Surrogate-model predictions

## cubic Ag (space group Fm-3m), V_Ag-mediated Sc_Ag diffusion, fcc
ML-estimated r2SCAN meta-GGA results
migration barrier: 0.61 eV

## rocksalt MgO, complex formed by Ni in an interstitial position and a vacancy on the O sublattice (Ni_i–V_O)
ML-HSE06 hybrid DFT results
complex binding energy for (V_O–Ni_i)^+2 from V_O^+1 + Ni_i^+1 (> 0 is attractive): 0.34 eV